# Values estimated by a neural network for possibly hypothetical materials (not calculations)

Compound	Symmetry	Case	Theory	Remark	Result
PbO	Fm-3m	F on O's site	ML-HSE06 hybrid DFT	further charges may be stable	(+1/0) donor level above the valence band 1.47 eV
orthorhombic Ca3Y2Sb4(100) slab	Pnma, No. 62	from the bulk band edges	ML-r2SCAN+rVV10	-	ionization potential 3.34 eV
monolayer WSe2 on IrO2(110)	-	-	ML-r2SCAN+rVV10	-	ideal work of separation (unrelaxed) 0.52 J m⁻²
monoclinic La5O7(10-1) slab	C2/m, No. 12	-	ML-r2SCAN meta-GGA	-	work function Φ 2.18 eV
amorphous Sr55Si31Y14 oxide	-	-	an ML model of a learned potential	-	volumetric mass density 4.06 g/cc
orthorhombic BaYAuS3	Cmcm, No. 63	Mn atom occupying a Ba lattice site	ML-HSE06 hybrid DFT	further charges may be stable	(+1/0) donor level above the valence band 0.04 eV
KSbCl4	P2/c	-	ML-HSE06 hybrid DFT	-	predicted band gap Eg 4.09 eV
triclinic Sr4Nb2O9	P1, No. 1	neutral O vacancy, O-rich conditions	ML-r2SCAN meta-GGA	-	E_f 5.86 eV